We used a machine-learned model to estimate what the named method would give for every value below; these are not calculations or measurements. Some random noise has been added.

If ML-estimated r2SCAN is used for the LaGe/SiGe(001) interface with one S atom in place of a host Si atom (remark: an idealized interface), the resulting interface segregation energy is -2.2 eV.
The ML-estimated r2SCAN result for the segregation energy of Be on a host lattice site at the boundary between Ge(001) and a film of VNi2 (remark: an idealized interface) is -1.11 eV.
For reference, the ML-estimated r2SCAN dopant segregation energy (positive if the dopant prefers the semiconductor interior to every interface site) for the Si_Ge substitutional defect at the buried interface of CaGe-covered Ge(110) (remark: an idealized interface) is -0.03 eV.
For Nb3Au2 on SiGe(110) with an extra Fe atom between lattice sites at the interface (remark: an idealized interface), the segregation energy (energy change on moving the dopant from inside the semiconductor to its most stable interface site) at the ML-estimated r2SCAN level of theory is -2.78 eV.
Result for one N atom in place of a host Si atom at the plane of contact between amorphous Hf0.6Mg0.4O1.6 and Si(001) (remark: an idealized interface; a learned potential made the glass), ML-estimated r2SCAN level, best-site segregation energy: about -1.1 eV.
In the ML-estimated r2SCAN description of the W_i defect at the interface of Ti2In5 on SiGe(001) (remark: an idealized interface), the interface segregation energy (referenced to the dopant inside the semiconductor, negative if the best interface site attracts it) is -2.2 eV.
The ML-estimated r2SCAN segregation energy per atom (most stable interface position minus a position inside the semiconductor) for Cl at an interstitial site where YGe meets Si(001) (remark: an idealized interface) is about -3.9 eV.
Our ML-estimated r2SCAN estimate of the segregation energy per dopant atom for the P-on-Ge substitution located at the Ge(001)/alpha-FeSi2 boundary (remark: an idealized interface) is -1.6 eV.
ML-estimated r2SCAN predicts the segregation energy (minimum dopant energy over interface sites minus its energy within the semiconductor) for interstitial Au where Ti5Si3 (Mn5Si3 type) meets Ge(110) (remark: an idealized interface) to be -3.4 eV.
